These calculated values have been blurred a little, so none is exact.

The approximate r2SCAN+rVV10 with HSE06 band edges prediction for the CBO (YOI relative to PbFI) of 1L-YOI/1L-PbFI is 1.72 eV.
Note that the approximate r2SCAN+rVV10 with HSE06 band edges CBO (PtSSe relative to HfNI) for 1L-PtSSe/1L-HfNI is 0.3 eV.
Method: approximate r2SCAN+rVV10 with HSE06 band edges; property: CBO (TiNBr relative to CdI2); structure: 1L-TiNBr/1L-CdI2; value: -1.3 eV.
Turning to 1L-BN/1L-PbI2, the approximate r2SCAN+rVV10 with HSE06 band edges CBO (BN relative to PbI2) amounts to 3.2 eV.
The entry for 1L-PtTe2/1L-WSe2 records the approximate r2SCAN+rVV10 with HSE06 band edges CBO (PtTe2 relative to WSe2) as -0.2 eV.
Applied to 1L-W0.25Mo0.75S2/1L-MoTe2, approximate r2SCAN+rVV10 with HSE06 band edges gives the CBO (Mo0.75W0.25S2 relative to MoTe2) as -0.56 eV.
We report the approximate r2SCAN+rVV10 with HSE06 band edges CBO (In2Se3-tet relative to PtSTe) for 1L-In2Se3-tet/1L-PtSTe as 0.06 eV.
Approximate r2SCAN+rVV10 with HSE06 band edges predicts the CBO (WTeSe relative to ZrSeS) for 1L-WTeSe/1L-ZrSeS to be 1.2 eV.
Within approximate r2SCAN+rVV10 with HSE06 band edges, the CBO (WTe2 relative to MoSeS) for 1L-WTe2/1L-MoSeS comes to about 0.6 eV.
Estimated CBO (GaTe relative to HfSSe) for 1L-GaTe/1L-HfSSe (approximate r2SCAN+rVV10 with HSE06 band edges): 1.45 eV.
Applied to 1L-GeSe/1L-WSe2, approximate r2SCAN+rVV10 with HSE06 band edges gives the CBO (GeSe relative to WSe2) as 0.01 eV.
Within the approximate r2SCAN+rVV10 with HSE06 band edges approximation, the CBO (PtSTe relative to HfSe2) for 1L-PtSTe/1L-HfSe2 takes the value about 0.64 eV.
